C-type Pr2O3 was studied in ML-DFT-r2SCAN, where its RI equals 2.0. Within ML-r²SCAN and r²SCAN+rVV10, SnSb2Te4 in R-3m is found to have a RI of 5.5. AlZnSbS in R3m, No. 160 was studied in ML-r²SCAN and r²SCAN+rVV10, where its RI equals 2.8. Pd2Y2O7 in Fd-3m, No. 227 was studied in ML-DFT-HSE06, where its RI equals 2.6.